Estimated by a model fitted to DFT

monoclinic ZrO2, complex of the Be interstitial and one Hf atom in place of a host Zr atom at nearest-neighbour separation
functional: ML-HSE06
remark: shallow levels aren't counted
0/-2 level below the conduction band minimum: 0.12 eV

2H-WS2 (space group P63/mmc), Mo_W-Zn_W complex
functional: ML-predicted HSE06
remark: shallow levels aren't counted
E_C − ε(0/-1): 1.21 eV